Estimates from a network trained on simulations for real and hypothetical materials (not first-principles results)

We ran ML-r2SCAN+rVV10 on a learned potential's paths on Zn migration by the interstitial mechanism in Zn2TeS in P-4m2 (charge: 2, path: the easiest) and found that its migration energy is 0.38 eV.
When Ga5N5O11Re4Zn3 in R3m, no. 160 is calculated with ML-DFT-r2SCAN, the r2SCAN high-frequency relative permittivity is 5.86.
When As3Li18Pd17Si in Pm, no. 6 is calculated with ML-DFT-r2SCAN, the bulk modulus B is 79 GPa.
We ran ML-DFT-r2SCAN on ordered Zr7.5Ti3.5SnPt9Au in P3, no. 143 and found that its enthalpy of formation is -1.03 eV atom⁻¹.
We ran ML-DFT-r2SCAN on the crystalline TaAlC2–amorphous HfO2 interface, with 2 interfacial O atoms per nm² (remark: a learned potential made the glass; this method failed a lab check) and found that its effective gate work function φ_m,eff is 3.80 eV.
We ran ML-r2SCAN+U+rVV10 on RbKUCl6 in P-31c and found that its estimated band gap is 1.91 eV.
When Se5Sr in C2/m, no. 12 is calculated with ML-r2SCAN+rVV10 (remark: without LO-TO splitting), the ω_max(Γ) is 256 cm⁻¹.
When a V_{Cd} center in Ag3Al2Cd3GaTe9 in C2/c, no. 15 is calculated with ML-DFT-HSE06 (remark: further charges may be stable), the acceptor ionization energy (0/-) is 0.18 eV.